# Properties predicted by machine learning for possibly hypothetical materials

Calculations on double-layer V2PdS6 with ML-r2SCAN+rVV10 (remark: this method failed a lab check) yield a work of separation of 0.368 J/m².
Calculations on double-layer BiPO4 with ML-r2SCAN+rVV10 (remark: this method failed a lab check) yield a work of separation of 0.389 J/m².
Calculations on bilayer Ta2Te3 with ML-r2SCAN+rVV10 (remark: this method failed a lab check) yield a work of separation of 0.352 J/m².
Calculations on bilayer ThTe2 with ML-r2SCAN+rVV10 (remark: this method failed a lab check) yield a work of separation of 0.255 J/m².
With ML-r2SCAN+rVV10, we obtain for double-layer Bi4Te3Se3 (remark: this method failed a lab check) a work of separation of 0.292 J/m².
With ML-r2SCAN+rVV10, we obtain for double-layer ZnTl2Se4 (remark: this method failed a lab check) a work of separation of 0.323 J/m².
With ML-r2SCAN+rVV10, we obtain for double-layer PdSeS (remark: this method failed a lab check) a work of separation of 0.413 J/m².
Calculations on bilayer CaSO3 with ML-r2SCAN+rVV10 (remark: this method failed a lab check) yield a work of separation of 0.302 J/m².
Calculations on double-layer TaPtS4 with ML-r2SCAN+rVV10 (remark: this method failed a lab check) yield a work of separation of 0.345 J/m².
Calculations on double-layer RuOCl2 with ML-r2SCAN+rVV10 (remark: this method failed a lab check) yield a work of separation of 0.270 J/m².
With ML-r2SCAN+rVV10, we obtain for double-layer NiSeO3 (remark: this method failed a lab check) a work of separation of 0.344 J/m².
Calculations on bilayer Bi2Te2Se with ML-r2SCAN+rVV10 (remark: this method failed a lab check) yield a work of separation of 0.294 J/m².
Calculations on double-layer MnS with ML-r2SCAN+rVV10 (remark: this method failed a lab check) yield a work of separation of 0.381 J/m².
With ML-r2SCAN+rVV10, we obtain for bilayer HgGa2Te4 (remark: this method failed a lab check) a work of separation of 0.281 J/m².
With ML-r2SCAN+rVV10, we obtain for bilayer Hf3Se2 (remark: this method failed a lab check) a work of separation of 0.502 J/m².
With ML-r2SCAN+rVV10, we obtain for double-layer LaAgAs2Se6 (remark: this method failed a lab check) a work of separation of 0.294 J/m².
Calculations on bilayer PbBi2Te2Se2 with ML-r2SCAN+rVV10 (remark: this method failed a lab check) yield a work of separation of 0.299 J/m².
Calculations on double-layer Co(OH)2 with ML-r2SCAN+rVV10 (remark: this method failed a lab check) yield a work of separation of 0.621 J/m².
Calculations on the WSe2 bilayer (space group No. 160) with ML-r2SCAN+rVV10 (remark: this method failed a lab check) yield a work of separation of 0.350 J/m².
Calculations on double-layer W2PdCl10 with ML-r2SCAN+rVV10 (remark: this method failed a lab check) yield a work of separation of 0.222 J/m².
With ML-r2SCAN+rVV10, we obtain for double-layer MnGeTe3 (remark: this method failed a lab check) a work of separation of 0.325 J/m².
Calculations on bilayer Bi2TeSe2 with ML-r2SCAN+rVV10 (remark: this method failed a lab check) yield a work of separation of 0.291 J/m².
Calculations on bilayer CuAlP2Se6 with ML-r2SCAN+rVV10 (remark: this method failed a lab check) yield a work of separation of 0.270 J/m².
With ML-r2SCAN+rVV10, we obtain for double-layer NiIn2Se4 (remark: this method failed a lab check) a work of separation of 0.290 J/m².
With ML-r2SCAN+rVV10, we obtain for double-layer Nb3TeI7 (remark: this method failed a lab check) a work of separation of 0.259 J/m².
Calculations on bilayer NbFeTe4 with ML-r2SCAN+rVV10 (remark: this method failed a lab check) yield a work of separation of 0.365 J/m².
Calculations on bilayer In2Te5 (group 15) with ML-r2SCAN+rVV10 (remark: this method failed a lab check) yield a work of separation of 0.283 J/m².
With ML-r2SCAN+rVV10, we obtain for double-layer InBr3 (remark: this method failed a lab check) a work of separation of 0.176 J/m².
With ML-r2SCAN+rVV10, we obtain for double-layer CoSe (remark: this method failed a lab check) a work of separation of 0.380 J/m².
Calculations on double-layer GaFeS with ML-r2SCAN+rVV10 (remark: this method failed a lab check) yield a work of separation of 0.362 J/m².
With ML-r2SCAN+rVV10, we obtain for double-layer ThLaTe6 (remark: this method failed a lab check) a work of separation of 0.364 J/m².
With ML-r2SCAN+rVV10, we obtain for double-layer PbBi2Te4 (remark: this method failed a lab check) a work of separation of 0.307 J/m².